Machine-learning estimates, not calculations

## aluminium arsenide, N_As–Va_As complex
ML-estimated DFT-HSE06 results
pair binding energy (neutral defects, positive means attraction): 0.33 eV